Estimates for ideal, clean interfaces

{"formula": "Pna21 ZnCl2(010) on F-43m TiPtSn(110)", "xc": "estimated r²SCAN+rVV10", "work of separation [J/m²]": 1.25}
{"formula": "Pnma YAlO₃(001)/Fm-3m K₂Pt(110) junction", "xc": "estimated r²SCAN+rVV10", "work of separation [J/m²]": 0.9}
{"formula": "I4/mcm Co2B(110) on R-3m RbNdO2(0001)", "xc": "estimated r²SCAN+rVV10", "remark": "this method failed a lab check: work of separation", "work of separation [J/m²]": 0.6}
{"formula": "I-4 BAsO₄(100)/P4₂/m PdS(110) junction", "xc": "estimated r²SCAN+rVV10", "work of separation [J/m²]": 0.25}